These calculated values have been blurred a little, so none is exact

We ran approximate HSE on substitutional Mg on the Ga site next to a F interstitial (Mg_Ga–F_i) in alpha-GaN (remark: Mg_Ga–F_i can rearrange into a lower defect; F_i can rearrange into a lower defect) and found that its binding energy Eb for Fermi level in the middle of the gap (isolated defects minus complex) is 0.44 eV.
When substitutional Al on the Ti site next to substitutional Na on the Sr site (Al_Ti–Na_Sr) in tetragonal TiSrO3 (I4/mcm) is calculated with approximate HSE (remark: sensitive to the host's soft mode; the perfect host can distort, which the reference lacks; the host may rearrange around Al_Ti–Na_Sr(0)), the binding energy Eb for neutral pair from neutral constituents (isolated defects minus complex) is 0.59 eV.